| formula | symmetry | theory | formation energy [eV per atom] |
|---|---|---|---|
| trigonal Na2TiMoO6 | P-31c | ML-DFT-r2SCAN | -2.49 |